These calculated values have been blurred a little, so none is exact

formula, symmetry, system, functional, remark, result
diamond cubic Si, Fd-3m, Au on Si's site next to interstitial F, approximate HSE06 hybrid DFT, -, binding energy (positive if they attract) (Au_Si(-1) + F_i(+1) → Au_Si–F_i(0)) 0.75 eV
wurtzite GaN, P63mc, Fe on Ga's site next to Sc on Ga's site, approximate HSE06 hybrid DFT, -, binding energy (positive if they attract) (Fe_Ga(-1) + Sc_Ga(0) → Fe_Ga–Sc_Ga(-1)) 0.21 eV
beta-gallium sesquioxide, -, vacancy–germanium complex (VGa–GeGa), approximate HSE06 hybrid DFT, the host may rearrange around Ge_Ga–v_Ga(+1), transition level above valence band (+1/0) 0.4 eV
4H-carborundum, -, vanadium replacing silicon paired with scandium replacing silicon, approximate HSE06 hybrid DFT, -, binding energy (positive if they attract) (Sc_Si(0) + vanadium_Si(+1) → Sc_Si–vanadium_Si(+1)) 0.05 eV
sinoite (disilicon dinitride oxide), -, vacancy–fluorine complex (VN–FO), approximate HSE06 hybrid DFT, F_O–v_N(0) can rearrange into a lower defect; F_O–v_N can rearrange into a lower defect; v_N can rearrange into a lower defect, binding energy (positive if they attract) (F_O(+1) + v_N(-1) → F_O–v_N(0)) 1.57 eV
beta-trisilicon tetranitride, -, vacancy–silicon complex (VN–SiN), approximate HSE06 hybrid DFT, -, transition level above valence band (-2/-3) 5.79 eV
BN, P63/mmc, "Sb migration by the interstitial mechanism, hexagonal, charge +1, unpaired electrons: 2", approximate HSE06 hybrid DFT, -, migration barrier (within the (0 0 1) plane) 0.19 eV
cubic yttrium sesquioxide, -, oxygen–fluorine complex (O_i–F_O), approximate HSE06 hybrid DFT, the host may rearrange around F_O–O_i(+2), binding energy (positive if they attract) (F_O(+1) + O_i(+1) → F_O–O_i(+2)) -0.28 eV
AlN, P63mc, "Ga migration by the interstitial mechanism, wurtzite, charge +1", approximate r2SCAN meta-GGA, -, migration barrier (within the (0 0 1) plane) 0.18 eV
hafnium(IV) silicate, I41/amd, vacancy–fluorine complex (VSi–FO), approximate HSE06 hybrid DFT, F_O–v_Si(+1) can rearrange into a lower defect; the host may rearrange around F_O–v_Si(+1); F_O–v_Si can rearrange into a lower defect; v_Si(0) can rearrange into a lower defect; v_Si can rearrange into a lower defect, binding energy (positive if they attract) (F_O(+1) + v_Si(0) → F_O–v_Si(+1)) 2.33 eV
zinc-blende Si0.5Ge0.5, F-43m, "vacancy–boron complex (VGe–BGe), an ordered alloy", approximate HSE06 hybrid DFT, B_Ge–v_Ge(-1) can rearrange into a lower defect; B_Ge–v_Ge(-2) can rearrange into a lower defect, transition level above valence band (-1/-2) 0.59 eV
polar orthorhombic hafnium(IV) oxide, Pca21, "interstitial indium (In_i) diffusion, charge state +1", approximate r2SCAN meta-GGA, -, migration barrier (along [0 0 1]) 1.37 eV
zinc-blende ZnSe, F-43m, "interstitial gallium (Ga_i) diffusion, charge state +3", approximate HSE06 hybrid DFT, -, migration barrier (in all three dimensions) 2.31 eV
rock-salt magnesium monoxide, -, scandium–scandium complex (ScMg–ScMg), approximate HSE06 hybrid DFT, -, transition level below conduction band (+2/+1) 1.26 eV
YF3, Pnma, "Ni migration by the interstitial mechanism, orthorhombic, charge +2, unpaired electrons: 2", approximate HSE06 hybrid DFT, -, migration barrier (along [0 1 0]) 2.3 eV
monoclinic ZrO2, P21/c, Ti on Zr's site next to interstitial F, approximate HSE06 hybrid DFT, Ti_Zr–F_i(+1) can rearrange into a lower defect; Ti_Zr–F_i(+1) is lower with its parts further apart; the host may rearrange around Ti_Zr–F_i(+1); a lower state of Ti_Zr–F_i(+1) may be missing; Ti_Zr–F_i can rearrange into a lower defect; F_i(+1) can rearrange into a lower defect; F_i can rearrange into a lower defect, binding energy (positive if they attract) (Ti_Zr(0) + F_i(+1) → Ti_Zr–F_i(+1)) 0.29 eV